Rough figures, taken from calculations and perturbed at random

formula & system & theory & +1/0 thermodynamic level (from VBM) [eV] \\
\hline
monoclinic HfO2 & complex of Al substituting for Hf and a Li interstitial & approximate HSE06 & 0.44 \\